Compound & Symmetry & Method & Volume [Å³/atom] \\
\hline
La2Zr2O3 & C2/m & ML-r2SCAN & 17.5 \\
La2Sn2O7 & Fd-3m & ML-HSE06 & 13.9 \\
Ba2PdV2O8 & Cm & ML-r2SCAN & 16.2 \\
YAl2ZnRh3 & P4/mmm & ML-optB86b-vdW & 15.8 \\